Estimates for ideal, clean interfaces

[ML-predicted r²SCAN+rVV10] TiSb2(101) [I4/mcm] on Y3Ge5(010) [Fdd2]: work of separation = 1.54 J/m²
[ML-predicted r²SCAN+rVV10] FePt(101) [P4/mmm] on Sb2TeSe2(0001) [R3m] (remark: this method failed a lab check: work of separation): work of separation = 1.09 J/m²
[ML-predicted r²SCAN+rVV10] Hf3AlN(001) [Cmcm] on Mo(111) [Im-3m]: work of separation = 3.79 J/m²